Cs₂K₄U₃W₃O₁₈ [I4/mmm, tetragonal] by ML-r²SCAN+U -> hole density of states mass 4.5 m_e